BaMg2S3 in Cmcm, orthorhombic by ML-HSE06 → electronic permittivity 4.48
F6PdZn in R-3, rhombohedral by ML-r2SCAN (remark: without LO-TO splitting) → highest zone-center phonon 597 cm-1
ScBiO3 in P63cm by ML-r2SCAN (remark: without LO-TO splitting) → highest zone-center phonon 646 cm-1
Sr7GeN6 in Pbcn, (112) surface, from the bulk band edges by ML-r2SCAN → ionization potential 2.07 eV